Estimated by a model fitted to DFT

When interstitial Fe beside N on the Si site in 4H-SiC is calculated with ML-estimated HSE06 (remark: shallow levels aren't counted), the E(+1/0) − E_VBM is 1.94 eV.
We ran ML-estimated HSE06 on a nearest-neighbor pair of tantalum at an aluminum site and arsenic at a nitrogen site in wurtzite AlN (remark: shallow levels aren't counted) and found that its thermodynamic +4/+2 level above the valence band is 0.12 eV.
When a single W atom replacing Si adjacent to Ge on the Si sublattice in HfSiO4 (space group I41/amd) is calculated with ML-predicted HSE06 (remark: shallow levels aren't counted), the transition level above valence band (0/-2) is 5.7 eV.
When a Si vacancy beside a Ca_Si substitution in Si2N2O (space group Cmc21) is calculated with ML-estimated HSE06 (remark: shallow levels aren't counted), the ε(-1/-2) above the valence band maximum is 3.1 eV.